Surrogate-model predictions

At the surrogate hybrid DFT (HSE06) level, a Cr–Sc defect pair (Cr$_{i}$–Sc$_{Zr}$) in monoclinic zirconium(IV) oxide (remark: shallow levels aren't counted) shows a (+/0) defect level above the top of the valence band of 3 eV.
At the ML-hybrid DFT (HSE06) level, an O–As defect pair (O$_{i}$–As$_{Zn}$) in indium gallium zinc oxide (InGaZnO$_4$) (#10) (alloy in an ordered configuration) (remark: shallow levels aren't counted) shows a (0/−) defect level above the top of the valence band of 2.79 eV.
According to ML-hybrid DFT (HSE06), a defect pair of the vanadium interstitial and a Ga-on-Ti substitution in rutile titanium(IV) oxide (remark: shallow levels aren't counted) has a (3+/2+) defect level below the bottom of the conduction band of 3.15 eV.
At the ML-predicted DFT (r2SCAN) level, Zr-vacancy-assisted migration of Zr-site Ge in rocksalt zirconium(III) nitride (#225) shows a migration barrier of 2.95 eV.
At the ML-hybrid DFT (HSE06) level, a Zn–Al defect pair (Zn$_{Si}$–Al$_{Si}$) in diamond cubic elemental silicon shows an E$_b$ for Fermi energy at mid-gap (positive if bound) of 0.63 eV.
At the ML-estimated hybrid DFT (HSE06) level, a F–O defect pair (F$_{i}$–O$_{Se}$) in cubic zinc monoselenide (remark: shallow levels aren't counted) shows a (0/−) defect level below the bottom of the conduction band of 2.07 eV.
At the surrogate DFT (r2SCAN) level, Cd-vacancy-assisted migration of Cd-site Sn in zincblende cadmium(II) telluride (#216) (charge state -2) shows a migration barrier of 1.36 eV.
According to ML-estimated hybrid DFT (HSE06), a Cr–Lu defect pair (Cr$_{i}$–Lu$_{Al}$) in wurtzite aluminium nitride (#186) (remark: shallow levels aren't counted) has a (2+/+) defect level above the top of the valence band of 1.92 eV.
According to estimated hybrid DFT (HSE06), a Se–Hf defect pair (Se$_{O}$–Hf$_{Si}$) in alpha-quartz silicon(IV) oxide (#154) (remark: shallow levels aren't counted) has a (2+/+) defect level above the top of the valence band of 1.34 eV.
According to ML-estimated hybrid DFT (HSE06), a defect pair of the vanadium interstitial and the Cl interstitial in hexagonal lanthanum sesquioxide (#164) (remark: shallow levels aren't counted) has a (2+/+) defect level above the top of the valence band of 2.92 eV.
At the surrogate hybrid DFT (HSE06) level, a N–Fe defect pair (N$_{S}$–Fe$_{Mo}$) in 2H-moly disulfide (#194) shows an E$_b$ for neutral pair from neutral constituents (positive if bound) of 0.08 eV.
At the ML-DFT (r2SCAN) level, diffusion of interstitial Bi in zincblende indium monophosphide (#216) (charge state +1) shows a migration barrier of 1.08 eV.
At the ML-predicted hybrid DFT (HSE06) level, Cd on Ga's site next to a vacancy of Ga in β-Ga2O3 (C2/m) shows an E$_b$ for (Cd$_{Ga}$-V$_{Ga}$)$^{••}$ formed from Cd$_{Ga}^{•}$ + V$_{Ga}^{•}$ (positive if bound) of 1.05 eV.
At the estimated hybrid DFT (HSE06) level, As on Si's site next to Li on Si's site in 4H-SiC (P63mc) shows an E$_b$ for Fermi energy at the valence band edge (positive if bound) of 0.17 eV.
At the ML-hybrid DFT (HSE06) level, a Ti–Mg defect pair (Ti$_{Be}$–Mg$_{Be}$) in bromellite (beryllium monoxide) (remark: shallow levels aren't counted) shows a (0/2−) defect level below the bottom of the conduction band of 1.16 eV.
At the ML-predicted hybrid DFT (HSE06) level, a vacancy–Zr defect pair (V$_{Ge}$–Zr$_{Ge}$) in alpha-quartz germanium(IV) oxide (#152) shows an E$_b$ for Fermi energy at mid-gap (positive if bound) of 1.72 eV.
According to ML-predicted hybrid DFT (HSE06), a Ni–Si defect pair (Ni$_{i}$–Si$_{Al}$) in alpha-aluminum(III) oxide has an E$_b$ for (Si$_{Al}$-Ni$_{i}$)$^{•}$ formed from Si$_{Al}^{•}$ + Ni$_{i}^{×}$ (positive if bound) of 0.4 eV.
At the estimated hybrid DFT (HSE06) level, a Ni–F defect pair (Ni$_{i}$–F$_{O}$) in cubic diindium trioxide (remark: shallow levels aren't counted) shows a (3+/2+) defect level above the top of the valence band of 1.66 eV.
According to surrogate hybrid DFT (HSE06), a Cu–Be defect pair (Cu$_{i}$–Be$_{Ca}$) in fluorite calcium difluoride (remark: shallow levels aren't counted) has a (+/−) defect level above the top of the valence band of 7.38 eV.
At the surrogate hybrid DFT (HSE06) level, a Te–Si defect pair (Te$_{As}$–Si$_{As}$) in zincblende gallium monoarsenide shows an E$_b$ for (Si$_{As}$-Te$_{As}$)$^{×}$ formed from Si$_{As}$′ + Te$_{As}^{•}$ (positive if bound) of 0.28 eV.
At the ML-estimated hybrid DFT (HSE06) level, a Hf–Ba defect pair (Hf$_{Ga}$–Ba$_{Ga}$) in wurtzite gallium mononitride (#186) (remark: shallow levels aren't counted) shows a (+/0) defect level above the top of the valence band of 0.67 eV.
At the ML-estimated hybrid DFT (HSE06) level, a Hf–Ga defect pair (Hf$_{B}$–Ga$_{B}$) in boron nitride (BN) (#216) shows an E$_b$ for Fermi energy at the conduction band edge (positive if bound) of 0.78 eV.
According to surrogate hybrid DFT (HSE06), an I–C defect pair (I$_{Ge}$–C$_{Si}$) in zincblende Si$_{0.5}$Ge$_{0.5}$ (alloy in an ordered configuration) (remark: shallow levels aren't counted) has a (+/0) defect level above the top of the valence band of 1.04 eV.
At the ML-estimated hybrid DFT (HSE06) level, N on O's site next to Nb on Si's site in Si2N2O (Cmc21) shows an E$_b$ for neutral pair from neutral constituents (positive if bound) of 2.66 eV.